According to ML-DFT-r2SCAN, triclinic ordered Zn₀.₉₃₇₅Cd₀.₀₆₂₅O(12̄1) [P1] has a surface energy of 1.07 J/m².

According to ML-DFT-r2SCAN, a MgLu gate electrode on a-Al₂O₃ (remark: a learned potential made the glass; this method failed a lab check) has an eWF of 3.37 eV.

At the ML-r2SCAN+rVV10 with HSE06 band edges level, Ni₃Se₂ (101̄1)/CaSO₄ (010) (remark: this method failed a lab check) shows an n-type Schottky barrier height of 4.15 eV.

According to ML-DFT-r2SCAN, rhombohedral O₃Rb₃SeV [R3c] has an electron effective mass of 8.7 mₑ.

According to an ML model of a dielectric-dependent hybrid + SOC, the KNbO₃/YIn₀.₅Sc₀.₅O₃ interface (substrate: KNbO₃(001)) (remark: this method failed a lab check) has a VBM of KNbO₃ relative to YSc₀.₅In₀.₅O₃ of 0.24 eV.

At the ML-r2SCAN+rVV10 level, a-C:H (68 at.% C and 32 at.% H, mass density 1.476 g cm⁻³) (remark: a learned potential made the glass) shows a Young's modulus of 66 GPa.

According to an ML model of a dielectric-dependent hybrid + SOC, AgTaO3/YGa0.75Lu0.25O3 on Na0.5Ag0.5NbO3(001) (remark: this method failed a lab check) has a CBM of YGa₀.₇₅Lu₀.₂₅O₃ relative to AgTaO₃ of 2.39 eV.

At the ML-HSE06 + SOC level, the In₀.₀₆₂₅Al₀.₃₁₂₅Ga₀.₆₂₅P/GaP₀.₃₇₅Sb₀.₆₂₅ interface (substrate: GaAs(110)) (remark: this method failed a lab check) shows a CBM of GaSb₀.₆₂₅P₀.₃₇₅ relative to In₀.₀₆₂₅Al₀.₃₁₂₅Ga₀.₆₂₅P of -0.03 eV.

At the ML-r2SCAN with HSE06 band edges level, the interface between ErPt₂ and AlN (0001̄) (remark: this method failed a lab check; 4f levels left out) shows an n-type Schottky barrier height of 1.87 eV.

At the ML-r2SCAN+rVV10 level, tetragonal Cl₁₀EuSr₄ [I4/mmm] shows an electron effective mass of 0.73 mₑ.

According to ML-DFT-r2SCAN, the Ge–Pd antisite pair in tetragonal Ca₂GePd₂ [P4/mbm] (charge: 0) has a total energy change on exchanging the positions of two nearby atoms of 0.95 eV.

According to ML-r2SCAN+rVV10, amorphous Mg31Zr27Si25Ti17 oxide (remark: a learned potential made the glass) has a mass per unit volume of 3.78 g/cc.